ML estimates.

When S on F's site in SrClF (space group P4/nmm) (in the growth that favours it most) is calculated with ML-r2SCAN with HSE06 band edges (remark: further charges may be stable), the formation energy with Fermi level in mid gap is 2.65 eV.
We ran ML-r2SCAN+rVV10 on NbTlH2Cl8 (space group P-1, no. 2) and found that its mean electron mass is 3.4 m_e.